Neural-network predictions for real and hypothetical materials:

Compound; Functional; Remark; Modulus of elasticity [GPa]
amorphous (SiO₂)₀.₉₆(ZnO)₀.₀₄; ML-r2SCAN+rVV10; a learned potential made the glass; 66